Estimates for ideal, clean interfaces

{"formula": "Fd-3m LaRu2(111) on Fm-3m K2Se(111)", "xc": "surrogate r2SCAN+rVV10", "remark": "this method failed a lab check: work of separation", "work of separation W_sep [J m⁻²]": 0.98}
{"formula": "Fm-3m CoSi2(111) on Pm-3m YbHg(110)", "xc": "surrogate r2SCAN+rVV10", "work of separation W_sep [J m⁻²]": 2.36}
{"formula": "P63/mmc Mg (10-11)/Ccce AuSn4 (001) stack", "xc": "surrogate r2SCAN+rVV10", "work of separation W_sep [J m⁻²]": 1.3}
{"formula": "P63/mmc Ti (0001)/P4mm BaTiO3 (100) stack", "xc": "surrogate r2SCAN+rVV10", "remark": "this method failed a lab check: work of separation", "work of separation W_sep [J m⁻²]": 3.39}
{"formula": "Y (0001) on top of ZrC (110) (rock salt type)", "xc": "surrogate r2SCAN+rVV10", "remark": "this method has passed no lab check, and failed one on pairs that react", "work of separation W_sep [J m⁻²]": 3.88}
{"formula": "Fd-3m TiW (110) [bcc (110)]/R-3m B6As (10-11) stack", "xc": "surrogate r2SCAN+rVV10", "remark": "this method failed a lab check: work of separation", "work of separation W_sep [J m⁻²]": 4.02}
{"formula": "P63/mmc Co (0001)/P-3m1 MgO2H2 (0001) stack", "xc": "surrogate r2SCAN+rVV10", "remark": "this method failed a lab check: work of separation", "work of separation W_sep [J m⁻²]": 0.42}
{"formula": "Ibam Ti6Ge5 (010)/Pm-3m TmAu (100) stack", "xc": "surrogate r2SCAN+rVV10", "work of separation W_sep [J m⁻²]": 2.86}
{"formula": "Pm-3m VIr3 (110)/Pm-3m HfIr3 (111) stack", "xc": "surrogate r2SCAN+rVV10", "work of separation W_sep [J m⁻²]": 4.88}
{"formula": "P6/mmm ZrB2 (11-20)/R-3m CuAlO2 (01-12) stack", "xc": "surrogate r2SCAN+rVV10", "remark": "this method failed a lab check: work of separation", "work of separation W_sep [J m⁻²]": 1.73}
{"formula": "Pmmn CuTe(001) on I4/mmm Y2BiO2(001)", "xc": "surrogate r2SCAN+rVV10", "work of separation W_sep [J m⁻²]": 2.11}
{"formula": "P6/mmm CoSn (0001)/Pm-3m Sc3InN (110) stack", "xc": "surrogate r2SCAN+rVV10", "work of separation W_sep [J m⁻²]": 2.73}
{"formula": "La(111) on RuB2(110) (ruthenium diboride structure)", "xc": "surrogate r2SCAN+rVV10", "remark": "this method has passed no lab check, and failed one on pairs that react", "work of separation W_sep [J m⁻²]": 3.06}
{"formula": "Fm-3m K2S (110)/F-43m SiC (100) stack", "xc": "surrogate r2SCAN+rVV10", "work of separation W_sep [J m⁻²]": 1.52}
{"formula": "P63/mmc Ru (0001)/Fd-3m YNi2 (110) stack", "xc": "surrogate r2SCAN+rVV10", "work of separation W_sep [J m⁻²]": 4.23}
{"formula": "Imma BaAg2(011) on P63/mmc Dy(10-10)", "xc": "surrogate r2SCAN+rVV10", "work of separation W_sep [J m⁻²]": 1.43}
{"formula": "Cmc21 Ca3Ti2O7 (100)/I-42m Cu2ZnGeS4 (001) stack", "xc": "surrogate r2SCAN+rVV10", "work of separation W_sep [J m⁻²]": 0.95}
{"formula": "P43212 Cu2S (100)/I-42d ZnSnP2 (110) stack", "xc": "surrogate r2SCAN+rVV10", "work of separation W_sep [J m⁻²]": 0.91}
{"formula": "Fd-3m ZrMo2 (111)/P63/mmc Tc (10-10) stack", "xc": "surrogate r2SCAN+rVV10", "work of separation W_sep [J m⁻²]": 5.27}
{"formula": "Fd-3m PrPt2 (110)/I41/amd ThCl4 (100) stack", "xc": "surrogate r2SCAN+rVV10", "remark": "this method failed a lab check: work of separation", "work of separation W_sep [J m⁻²]": 0.91}
{"formula": "R3m BaTiO3 (11-20)/Pm-3m KZnF3 (110) stack", "xc": "surrogate r2SCAN+rVV10", "work of separation W_sep [J m⁻²]": 2.2}
{"formula": "Pm-3m FeNi3 (100)/C2/c LiTa3O8 (110) stack", "xc": "surrogate r2SCAN+rVV10", "remark": "this method failed a lab check: work of separation", "work of separation W_sep [J m⁻²]": 1.49}
{"formula": "Fd-3m LuRh2(110) on P4/mbm RbAlF4(001)", "xc": "surrogate r2SCAN+rVV10", "remark": "this method failed a lab check: work of separation", "work of separation W_sep [J m⁻²]": 0.28}
{"formula": "Pnma LaBO3 (101)/I-42d CuAlS2 (110) stack", "xc": "surrogate r2SCAN+rVV10", "work of separation W_sep [J m⁻²]": 0.86}
{"formula": "Fd-3m SrPd2 (100)/Pm-3n V3Sn (100) stack", "xc": "surrogate r2SCAN+rVV10", "work of separation W_sep [J m⁻²]": 2.86}
{"formula": "Pnma SrSnO3 (010)/P42/ncm AuBr (001) stack", "xc": "surrogate r2SCAN+rVV10", "work of separation W_sep [J m⁻²]": 0.37}
{"formula": "P-6m2 MoC (10-10)/Pm-3m Na3OCl (100) stack", "xc": "surrogate r2SCAN+rVV10", "remark": "this method failed a lab check: work of separation", "work of separation W_sep [J m⁻²]": 1.61}
{"formula": "Mo (110) on top of ZnAl2O4 (001) (spinel type)", "xc": "surrogate r2SCAN+rVV10", "remark": "this method failed a lab check: a work of adhesion's change between two substrates", "work of separation W_sep [J m⁻²]": 1.72}
{"formula": "P63mc BeO (11-20)/P212121 BaGeO3 (001) stack", "xc": "surrogate r2SCAN+rVV10", "work of separation W_sep [J m⁻²]": 0.73}
{"formula": "P-6m2 WC (10-10)/I4/mmm TiAl3 (112) stack", "xc": "surrogate r2SCAN+rVV10", "work of separation W_sep [J m⁻²]": 3.9}
{"formula": "Pm-3m Sc3InN (100)/P63/mmc CuAlO2 (10-10) stack", "xc": "surrogate r2SCAN+rVV10", "remark": "this method failed a lab check: work of separation", "work of separation W_sep [J m⁻²]": 1.6}
{"formula": "P4/mmm TiAl(001) on I4/m Ba2CaWO6(110)", "xc": "surrogate r2SCAN+rVV10", "remark": "this method failed a lab check: work of separation", "work of separation W_sep [J m⁻²]": 2.63}